These notes report only estimates from a machine-learned model of what the named methods would give, not calculations or measurements. Some random noise has been added.

Modelling a defect pair in SiGe, ordered as zinc blende (the real alloy is random) with the As-on-Si substitution next to the Si vacancy with ML-predicted HSE06, one finds that the pair binding energy (neutral charge states, negative if unbound) is 1.28 eV.
In ML-predicted HSE06, the trapping energy (energy released when the neutral cluster binds one more neutral interstitial) associated with the vanadium interstitial held at a vacant site bordered by one Bi in substitutional positions in Si (Fd-3m) is 2.40 eV.
ML-predicted HSE06 predicts the defect-pair binding energy (all species neutral, positive for attraction) for one N atom in an interstitial position and the Mg-on-Ge substitution in adjacent positions in the SiGe, ordered as zinc blende (the real alloy is random) lattice to be 2.65 eV.
For the defect in Si made by adding interstitial Cr to a cluster of four In substituted next to a vacancy, we find the ML-predicted HSE06 incremental binding energy (separate cluster and interstitial minus the combined complex, all neutral) to be 1.3 eV.
